ML-r2SCAN+rVV10 gives a (01-18)-oriented surface of YInSeS (R3m) a γ_surf of 0.5 J/m2.

ML-PBEsol gives the (001) surface of PtSn2 (Fddd) a γ_surf of 0.7 J/m2.

ML-PBEsol predicts that a (114)-oriented surface of Pt5Al (I4/mmm) has a γ_surf of 1.8 J/m2.

ML-r2SCAN predicts that a (11-1)-oriented surface of Cu2B2SeO3 (C2) has a γ_surf of 0.3 J/m2.

ML-r2SCAN gives the (001) surface of LaAlO3 (Imma) a γ_surf of 1.7 J/m2.

ML-r2SCAN gives a (11-1)-oriented surface of ordered Ti0.5Hf0.5C (C2/m) a γ_surf of 2.0 J/m2.

ML-r2SCAN+rVV10 gives the (010) surface of Ra3GaS4Br (Pnma) a γ_surf of 0.5 J/m2.

ML-r2SCAN gives a (110)-oriented surface of Ga2AsO (Pm-3n) a γ_surf of 0.2 J/m2.